Estimates, from a fitted model

Columns: ML-estimated electron effective mass [m₀]; ML-estimated Young's modulus [GPa]; ML-estimated ΔH_f [eV/atom]; ML-estimated T_m [K]
Re2O2NI (C2/c): 0.8 102 -0.83 1433